Estimated by a model fitted to DFT

According to surrogate r²SCAN, the Ta–vacancy pair moving on the Zn sublattice in zinc blende ZnTe (singly positive) has a migration barrier of 1.58 eV. At the ML-predicted HSE06 level, a Zr atom occupying a Si lattice site adjacent to a K atom occupying a Si lattice site in alpha-quartz SiO₂ shows a binding energy of the complex for (K_Si-Zr_Si)⁰ formed from K_Si⁰ + Zr_Si⁰ (> 0 is attractive) of 1.05 eV. At the ML-predicted HSE06 level, the H interstitial adjacent to a Zn atom occupying a Si lattice site in 4H-SiC (P6₃mc) shows a binding energy of the complex for (Zn_Si-Hᵢ)⁻¹ formed from Zn_Si⁻² + Hᵢ⁺¹ (> 0 is attractive) of 2.33 eV. At the ML-HSE06 level, the Na interstitial adjacent to a Li atom occupying a Zn lattice site in InGaZnO₄ (indium gallium zinc oxide) (P2/m) (ordered alloy structure) (remark: shallow levels aren't counted) shows a (+1/0) CTL above the VBM of 0.21 eV. According to surrogate HSE06, the Co interstitial adjacent to a C atom occupying an O lattice site in α-Al₂O₃ has a binding energy of the complex for (C_O-Coᵢ)⁺⁵ formed from C_O⁺³ + Coᵢ⁺² (> 0 is attractive) of -1.17 eV. At the estimated HSE06 level, a P atom occupying a Zr lattice site adjacent to an In atom occupying a Zr lattice site in monoclinic ZrO₂ shows a binding energy of the complex for (In_Zr-P_Zr)⁺² formed from In_Zr⁰ + P_Zr⁺² (> 0 is attractive) of 0.49 eV. According to estimated HSE06, the Cr interstitial adjacent to the Cl interstitial in zincite (ZnO) has a binding energy of the complex for (Clᵢ-Crᵢ)⁺¹ formed from Clᵢ⁺¹ + Crᵢ⁰ (> 0 is attractive) of 0.47 eV. At the surrogate HSE06 level, an Y atom occupying a Ti lattice site adjacent to a Na atom occupying a Ti lattice site in antiferrodistortive SrTiO₃ shows a binding energy of the complex for (Na_Ti-Y_Ti)⁰ formed from Na_Ti⁻¹ + Y_Ti⁻¹ + 2 h⁺ (> 0 is attractive) of 0.33 eV. According to surrogate HSE06, a P atom occupying an O lattice site adjacent to a Cu atom occupying an Al lattice site in rhombohedral LaAlO₃ has a binding energy of the complex for E_F at the CBM (> 0 is attractive) of 0.07 eV. At the ML-HSE06 level, an Y atom occupying a Cu lattice site adjacent to a Lu atom occupying a Cu lattice site in cuprite Cu₂O shows a binding energy of the complex for E_F at midgap (> 0 is attractive) of -0.23 eV. At the ML-estimated HSE06 level, a Ta atom occupying a Ca lattice site adjacent to a Ca antisite on the F site in fluorite CaF₂ shows a binding energy of the complex for (Ca_F-Ta_Ca)⁻³ formed from Ca_F⁻¹ + Ta_Ca⁻² (> 0 is attractive) of 1.47 eV. At the surrogate HSE06 level, substitutional S adjacent to substitutional Pd in diamond cubic Si (Fd3̄m) shows a binding energy of the complex for (Pd_Si-S_Si)⁺¹ formed from Pd_Si⁰ + S_Si⁺¹ (> 0 is attractive) of 1.54 eV. At the estimated HSE06 level, an O interstitial adjacent to a Mg atom occupying a Hf lattice site in polar orthorhombic HfO₂ (Pca2₁) shows a binding energy of the complex for E_F at the CBM (> 0 is attractive) of -0.19 eV. At the ML-predicted HSE06 level, Ti on Si's site next to interstitial Be in β-Si3N4 (P63/m) shows a binding energy of the complex for (Ti_Si-Beᵢ)⁰ formed from Ti_Si⁰ + Beᵢ⁰ (> 0 is attractive) of 1.74 eV. According to estimated HSE06, Sb on Ge's site next to interstitial Cl in diamond-cubic Ge (Fd-3m) (remark: shallow levels aren't counted) has a (+2/+1) CTL below the CBM of 0.42 eV. According to ML-HSE06, a La atom occupying a B lattice site adjacent to a C atom occupying a B lattice site in zinc blende BN has a binding energy of the complex for (C_B-La_B)⁺² formed from C_B⁺¹ + La_B⁺¹ (> 0 is attractive) of 0.12 eV. At the estimated r²SCAN level, Ta interstitial migration in rutile SnO₂ (doubly positive) shows a migration barrier of 1.58 eV. At the ML-predicted HSE06 level, a Re atom occupying a W lattice site adjacent to a F atom occupying a S lattice site in 2H-WS₂ shows a binding energy of the complex for (F_S-Re_W)⁰ formed from F_S⁰ + Re_W⁰ (> 0 is attractive) of 0.57 eV. According to ML-estimated r²SCAN, B interstitial migration in ordered zinc blende In₀.₅Ga₀.₅As (singly negative) has a migration barrier of 0.98 eV. According to ML-predicted HSE06, interstitial F next to interstitial H in zinc-blende GaAs (F-43m) has a binding energy of the complex for (Fᵢ-Hᵢ)⁰ formed from Fᵢ⁻¹ + Hᵢ⁺¹ (> 0 is attractive) of 0.95 eV. At the ML-HSE06 level, the Mn interstitial adjacent to a Si atom occupying a Zn lattice site in cubic ZnSe (remark: shallow levels aren't counted) shows a (+3/+2) CTL above the VBM of 0.98 eV. At the estimated HSE06 level, the Li interstitial adjacent to a Si atom occupying a Ge lattice site in quartz-type GeO₂ shows a binding energy of the complex for Fermi level at the host's own trapped hole's level (> 0 is attractive) of -0.06 eV. According to ML-estimated HSE06, an Y atom occupying a Mo lattice site adjacent to a C atom occupying a S lattice site in 2H-MoS₂ (remark: shallow levels aren't counted) has a (-1/-2) CTL above the VBM of 0.91 eV. At the estimated r²SCAN level, the Re–vacancy pair moving on the Nb sublattice in bcc Nb shows a migration barrier of 1.73 eV.